ML-r2SCAN gives Si and Y on each other's sites in Y3U2Si5 (space group R-3) (charge: 0) an energy cost of swapping two nearby atoms of 4.08 eV.